Surrogate-model predictions

According to ML-predicted r2SCAN+rVV10, the Sr(001)/MgSiN2(100) interface (remark: this method failed its lab check) has a separation work of 1.6 J m⁻². According to ML-predicted r2SCAN+rVV10, the Ag(111)/Ti2N(110) interface (remark: this method has passed no lab check, and failed one on pairs that react) has a separation work of 2.4 J m⁻². According to ML-predicted r2SCAN+rVV10, hexagonal Zn(0001) on top of orthorhombic InOF(011) (remark: this method failed a lab check: work of separation) has an ideal work of separation (W_sep) of 0.7 J m⁻². According to ML-predicted r2SCAN+rVV10, face-centered cubic Rh(111) on top of cubic Xe(111) (remark: this method failed a lab check: work of separation) has an ideal work of separation (W_sep) of 0.3 J m⁻². According to ML-predicted r2SCAN+rVV10, Fd-3m LaMg2(110) on Fd-3m YPt2(110) has an ideal work of separation (W_sep) of 3.2 J m⁻². At the ML-predicted r2SCAN+rVV10 level, tetragonal Nb3B2(100) on top of cubic Ar(110) (remark: this method failed a lab check: work of separation) shows an ideal work of separation (W_sep) of 0.2 J m⁻². According to ML-predicted r2SCAN+rVV10, cubic YIr2(111) on top of hexagonal PrBr3(10-10) (remark: this method failed a lab check: work of separation) has an ideal work of separation (W_sep) of 1 J m⁻². At the ML-predicted r2SCAN+rVV10 level, face-centered cubic Pd(111) on top of monoclinic ZrTe3(001) shows an ideal work of separation (W_sep) of 1.7 J m⁻². At the ML-predicted r2SCAN+rVV10 level, cubic VN(100) on top of cubic Li2Se(110) (remark: this method failed a lab check: work of separation) shows an ideal work of separation (W_sep) of 0.7 J m⁻². According to ML-predicted r2SCAN+rVV10, cubic YPt3(100) on top of cubic LaTe(100) has an ideal work of separation (W_sep) of 2.8 J m⁻². At the ML-predicted r2SCAN+rVV10 level, rhombohedral PdCoO2(0001) on top of tetragonal CuAu(001) shows an ideal work of separation (W_sep) of 4 J m⁻². According to ML-predicted r2SCAN+rVV10, face-centered cubic Pd(100) on top of orthorhombic GdScO3(100) (remark: this method failed a lab check: work of separation) has an ideal work of separation (W_sep) of 2 J m⁻².